At the ML-r2SCAN+rVV10 level, a Ta$_{4}$AlC$_{3}$(0001)/barium carbonate (001) stack shows an interfacial dipole shift of 3.63 eV.
According to ML-r2SCAN with HSE06 band edges, substitutional europium on the calcium site (Eu$_\text{Ca}$) in Ca$_{2}$In$_{2}$O$_{5}$ (space group No. 46) (in the growth that favours it most) (remark: further charges may be stable) has an E$_{form}$ at the VBM (q = +1) of -1.80 eV.
At the ML-r2SCAN+rVV10 level, a cubic strontium zirconate (110)/cesium oxide (0001) stack shows a d$_{min}$ (film–substrate) of 3.21 Å.
According to ML-r2SCAN+rVV10, ruthenium aluminide (110) in contact with vanadium disilicide (11−21) (C40 structure) (remark: this method failed a lab check) has a wetting angle θ of 60 °.
At the ML-DFT (r2SCAN) level, Yb$_{3}$Si$_{2}$N$_{3}$ (space group No. 10) shows a stiffness matrix element C$_{13}$ of 59 GPa.
At the ML-r2SCAN shifted to the HSE06 gap level, Ag$_{3}$PdF$_{7}$ (space group No. 8) shows an optical absorption edge at 1 μm⁻¹ (direct transitions only) of 1.84 eV.
According to ML-DFT (r2SCAN), CaAu$_{14}$Zn (space group No. 38) has a largest principal plasma frequency of 5.98 eV.
According to ML-DFT (r2SCAN), Sr$_{2}$Hf$_{4}$Cu$_{2}$Ir$_{7}$Rh (space group No. 166) has a DOS at the Fermi level (SOC included) of 0.522 per eV per atom.